Surrogate-model predictions

monoclinic ZrO2 (P21/c), Ti on Zr's site next to Ti on Zr's site by surrogate HSE (remark: shallow levels aren't counted) → transition level below conduction band (0/-1) 1.53 eV
3C-SiC (F-43m), S on C's site next to vanadium (V, which isn't a vacancy) on C's site by ML-HSE → binding energy (positive if they attract) (S_C(+2) + vanadium_C(+1) → S_C–vanadium_C(+3)) -0.65 eV
monoclinic hafnia, diffusion of interstitial iron, neutral by estimated HSE → migration barrier 2.33 eV
rutile germania (#136), antimony on the germanium site adjacent to the potassium interstitial by ML-estimated HSE → binding energy (positive if they attract) (Sb_Ge(+1) + K_i(+1) + 2 e⁻ → Sb_Ge–K_i(0)) -0.24 eV